Estimates from a network trained on simulations for possibly hypothetical materials (not simulated directly):

the tungsten(111) [Im-3m]/zinc sulfide (110) [F-43m] interface was studied in ML-r²SCAN+rVV10 (remark: this method failed a lab check), where its work of separation W_sep equals 2.29 J/m².
CdMgSi₃S₈ [I-42d] was studied in ML-r²SCAN and r²SCAN+rVV10, where its optical permittivity ε_opt equals 4.50.
The (01-15) surface of Pa3CP [R3m] was studied in ML-GGA-PBEsol, where its specific surface energy equals 1.70 J/m².
Within ML-r²SCAN+rVV10, the (001) surface plane of NiCa₂TeO₆ [P2₁/c] is found to have a specific surface energy of 1.58 J/m².